Surrogate-model predictions

We ran ML-DFT-HSE06 on a Hf–H defect pair (Hf(i)–H(i)) in ferroelectric orthorhombic hafnium oxide and found that its pair binding energy (Fermi level in the middle of the gap, positive = bound) is -0.47 eV.
When a Zn–Ge defect pair (Zn(i)–Ge(Zn)) in wurtzite zinc oxide is calculated with surrogate DFT-HSE06, the pair binding energy (neutral pair from neutral constituents, positive = bound) is 1.02 eV.
We ran ML-predicted DFT-HSE06 on a Ge–Ca defect pair (Ge(Ga)–Ca(Ga)) in wurtzite gallium nitride and found that its pair binding energy (Fermi level at the conduction band minimum, positive = bound) is 0.56 eV.
When a Cl–Sb defect pair (Cl(i)–Sb(Ge)) in diamond-cubic germanium is calculated with estimated DFT-HSE06, the pair binding energy ((Sb(Ge)-Cl(i))^{2+} formed from Sb(Ge)^{+} + Cl(i)^{+}, positive = bound) is -0.3 eV.
When Be on C's site next to Pd on C's site in C (Fd-3m) is calculated with ML-estimated DFT-HSE06 (remark: shallow levels aren't counted), the (+/0) charge transition level above the VBM is 1.41 eV.
When C on W's site next to Ca on W's site in 2H-WSe2 (P63/mmc) is calculated with estimated DFT-HSE06, the pair binding energy ((C(W)-Ca(W))^{-} formed from C(W)^{0} + Ca(W)^{-}, positive = bound) is 1.37 eV.
We ran estimated DFT-HSE06 on a vacancy of Al next to interstitial Cr in α-Al2O3 (R-3c) and found that its pair binding energy (Fermi level at the conduction band minimum, positive = bound) is 0.34 eV.
We ran ML-estimated DFT-HSE06 on a Na–Sr defect pair (Na(i)–Sr(Si)) in c-silicon and found that its pair binding energy (Fermi level at the valence band maximum, positive = bound) is 0.1 eV.
We ran estimated DFT-HSE06 on Si-vacancy-assisted migration of Si-site Ti in 4H-silicon carbide (q=-1) and found that its migration barrier is 4.41 eV.
When Ga diffusing interstitially in rhombohedral lanthanum aluminate (q=+1) is calculated with ML-estimated DFT-r2SCAN, the migration barrier is 1.26 eV.
We ran surrogate DFT-HSE06 on a W–Ca defect pair (W(Y)–Ca(Y)) in cubic yttrium oxide (Ia-3) and found that its pair binding energy ((Ca(Y)-W(Y))^{2-} formed from Ca(Y)^{-} + W(Y)^{-}, positive = bound) is -0.09 eV.
We ran surrogate DFT-HSE06 on a Fe–F defect pair (Fe(Hf)–F(O)) in monoclinic HZO (Pc) (an ordered alloy) and found that its pair binding energy ((F(O)-Fe(Hf))^{3-} formed from F(O)^{0} + Fe(Hf)^{3-}, positive = bound) is 0.78 eV.
We ran surrogate DFT-HSE06 on a C–F defect pair (C(i)–F(O)) in anatase titanium dioxide (I41/amd) (remark: shallow levels aren't counted) and found that its (5+/3+) charge transition level above the VBM is 2.72 eV.
We ran ML-estimated DFT-HSE06 on a Zn–Ca defect pair (Zn(Si)–Ca(Si)) in β-silicon nitride (remark: shallow levels aren't counted) and found that its (3-/4-) charge transition level above the VBM is 3.26 eV.
We ran estimated DFT-HSE06 on a vacancy–Al defect pair (V(Zn)–Al(Zn)) in cubic zinc selenide and found that its pair binding energy (Fermi level at the conduction band minimum, positive = bound) is 0.86 eV.
We ran ML-DFT-HSE06 on a Zn–Na defect pair (Zn(Mo)–Na(Mo)) in 2H-molybdenum disulfide (remark: shallow levels aren't counted) and found that its (-/2-) charge transition level above the VBM is 0.74 eV.